amorphous iron-tantalum-boron (77 at.% Fe, 4 at.% Ta and 19 at.% B) was studied in ML-r2SCAN meta-GGA (remark: a learned potential made the glass), where its material density equals 8.01 g cm⁻³.
monoclinic TaFrO3 in C2/m was studied in ML-HSE06 hybrid DFT, where its estimated band gap equals 5.18 eV.
tetragonal Rh2CuKO4 in P4/mmm was studied in ML-r²SCAN+U and HSE06, where its static dielectric constant equals 9.6.
Substitutional magnesium on the antimony site in monoclinic BiSb3O9 in P21/m was studied in ML-r²SCAN with HSE06 band edges (remark: further charges may be stable), where its (0/−1) defect level above the top of the valence band equals 0.97 eV.
Within ML-RPBE, a tetragonal Ru2NbSi(111) slab in P4/mmm is found to have a ΔE_H (RPBE) of -0.61 eV.
A neutral gold vacancy in monoclinic V7Ga5Au20O44 in Pm (Au-rich chemical potentials) was studied in ML-r2SCAN meta-GGA, where its E_f equals -0.07 eV.
Within ML-r2SCAN meta-GGA, amorphous SiO2/HfO2 with a mixed-oxide dipole layer (50% Eu, 50% In) (remark: a learned potential made the glass; this method failed a lab check; the HfO2 is largely crystalline) is found to have a V_t shift of -0.300 V.
Within ML-r²SCAN+rVV10, rhombohedral Th2Ba2SbP3 in R-3m is found to have a bulk modulus B of 63 GPa.
monoclinic GaCo2S3 in P21/m was studied in ML-r²SCAN+rVV10, where its estimated band gap equals 0.04 eV.
Within ML-r²SCAN+rVV10, I4/mmm BaO2(001) grown on P4/ncc Sr3SiO5(101) (remark: this method failed a lab check) is found to have a work of separation W_sep of 0.84 J/m2.
La6AgAl5 in Cmmm was studied in ML-r2SCAN meta-GGA, where its Drude plasma energy ħΩ_p equals 2.52 eV.
Within ML-r2SCAN meta-GGA, monoclinic Al2CaF8 in C2/c is found to have an effective mass of electrons of 0.60 m₀.
amorphous ZrO2 on InGaP2 was studied in ML-r²SCAN with hybrid band edges (remark: a learned potential made the glass; this method failed a lab check), where its conduction-edge offset (barrier for electrons) equals 1.41 eV.
Within ML-r2SCAN meta-GGA, hexagonal NbTi8ZrB12 in P63/mmc is found to have an estimated band gap of 0.00 eV.
an orthorhombic BiSbSe3(001) slab in Pnma was studied in ML-RPBE, where its ΔE_Cl (RPBE) equals 0.55 eV.
the CuZn(110)/Mo-terminated A15-type Mo3Si(001) interface was studied in ML-r²SCAN+rVV10 (remark: this method failed a lab check), where its work of separation W_sep equals 3.20 J/m2.
monoclinic GeH4N6 in C2 was studied in ML-r²SCAN+rVV10, where its enthalpy of formation equals -0.04 eV/atom.
The (14-1) surface of MgGaTiN3 in Cc (from the bulk band edges) was studied in ML-HSE06 hybrid DFT, where its VBM depth below vacuum equals 5.65 eV.
P-6m2 WN(0001) grown on P4/nmm NdOCl(001) was studied in ML-r²SCAN+rVV10 (remark: this method failed a lab check), where its work of separation W_sep equals 0.83 J/m2.
Within ML-r²SCAN+rVV10, the IrTe2–ML MoS2 interface is found to have an unrelaxed separation energy per unit area of 0.30 J/m2.
Within ML-r²SCAN+rVV10, bilayer NiHBr (remark: this method failed a lab check) is found to have an ideal work of separation of 0.246 J/m2.
Within ML-r2SCAN meta-GGA, tetragonal Pd12NbCa3 in P4/mmm is found to have a Drude plasma energy ħΩ_p of 3.37 eV.
Within ML-r²SCAN+rVV10, AgCd2InSe4 in I-42m (at 300 K) is found to have a lattice thermal conductivity κ_l in the absence of isotopic disorder of 1.40 W m-1 K-1.
Within ML-HSE06 hybrid DFT, substitutional chlorine on the oxygen site in monoclinic potassium triborate (KB3O5) in C2/c (remark: further charges may be stable) is found to have a (+1/0) defect level above the top of the valence band of 5.38 eV.